These notes report only estimates from a machine-learned model of what the named methods would give, not calculations or measurements. Some random noise has been added.

Surrogate HSE06 binding energy (separated minus paired, all defects neutral) for Mn occupying one Zr site paired with one vanadium atom in an interstitial position at nearest-neighbour distance in ZrO2: about 6.23 eV.
Using surrogate HSE06, we find that the pairing energy (isolated neutral defects minus neutral pair, positive if bound) for the first-neighbour pair formed by P substituting for Te and interstitial Zn in zinc-blende CdTe is about 1.6 eV.
Density functional theory with surrogate HSE06 puts the neutral-state binding energy for one Sc atom in place of a host Al atom next to the W_i defect in AlAs at about 0.82 eV.
The surrogate HSE06 functional places the pairwise binding energy for an interstitial vanadium atom directly beside one Cu atom in an interstitial position in zircon, ZrSiO4 (remark: all defects neutral) at about -0.1 eV.
In the surrogate HSE06 description of an extra Zn atom between lattice sites in the first coordination shell of the Al-on-Ga substitution in GaP (F-43m), the neutral-pair binding energy (positive when the pair is more stable than its separate neutral parts) is about 0.65 eV.
We report the surrogate HSE06 association energy (energy released on pairing, with all species neutral) for an interstitial Ru atom as a nearest neighbour of Ge on the Ti sublattice in rutile TiO2 as about 0.43 eV.
[surrogate HSE06] The pair binding energy for a complex of Cr substituting for Si and Hf at a site normally held by N at nearest-neighbour separation in orthorhombic Si2N2O (remark: all defects neutral) is 2.5 eV.
Here the defect-pair binding energy (all species neutral, positive for attraction) for the Ti monovacancy as a nearest neighbour of the Au-on-Ti substitution in anatase TiO2 is given by surrogate HSE06 as 0.7 eV.
For a system consisting of the first-neighbour pair formed by Pd at a site normally held by Zr and one Na atom in an interstitial position in Hf0.5Zr0.5O2 in hafnia's polar orthorhombic form, with Hf and Zr in alternate (001) planes (remark: all defects neutral), the surrogate HSE06 binding energy is about 5.2 eV.
